Surrogate-model predictions

ML-predicted HSE06 run on C (Fd-3m), Al on C's site next to interstitial Co (remark: shallow levels aren't counted) finished: ε(+/0) − Ev = 0.41 eV